# Approximate values from a learned model for real and hypothetical materials

[ML-r2SCAN+U] ScNiHgO4 (space group C2/c, monoclinic) (remark: without LO-TO splitting): highest phonon wavenumber at q = 0 (without LO–TO splitting) = 649 cm⁻¹
[ML-r2SCAN+rVV10] HgSnAg3Nb4S12 (space group Pmn21, orthorhombic) (remark: without LO-TO splitting): highest phonon wavenumber at q = 0 (without LO–TO splitting) = 406 cm⁻¹